Values estimated by a neural network for real and hypothetical materials (not calculations):

InSnF7 (011) (P21/c), from the bulk band edges by ML-HSE -> ionization potential (IP) 12.06 eV
VSn2 deposited on ZnTe(001) by ML-r2SCAN with HSE06 band edges (remark: this method failed a lab check) -> n-SBH 1.31 eV
In3AsS6 (Cmmm) by ML-r2SCAN+rVV10 -> ε(0) 36.6
Sr2ZnN2 (I4/mmm) by ML-r²SCAN -> ε(0) 15.6